Estimates, from a fitted model

For each compound: ML-estimated thermal conductivity [W/(m K)]; ML-estimated elastic modulus [gigapascals]; ML-estimated bulk modulus [GPa]; ML-estimated volume per atom [Å³]
As₂BeGe, 37 128 78 19.59
CaFBaAsS₃, 0.9 50 35.9 23.8
Lu₃TaO₇, 1.4 217 155 12.75
TaH₅O₅, 1.5 54 36.8 8.94
SbSnSe₃, 0.8 42.0 37.1 27.2
Yb₃NbO₇, 1.6 197 154 12.65
Sc₄Al₂O₉, 11 246 184 11.17
Co4TlB3O10, 3.1 122 136 10.31